Predictions of a model fitted to DFT (not calculations)

Q: What does ML-r²SCAN+rVV10 give for a-Se0.74Sb0.16Ge0.1 (remark: a learned potential made the glass)?
A: The modulus of elasticity in tension is 15.7 GPa.

Q: What does ML-r²SCAN+rVV10 give for a-GeTiOx (Ge:Ti = 53:47) (remark: a learned potential made the glass)?
A: The modulus of elasticity in tension is 69 GPa.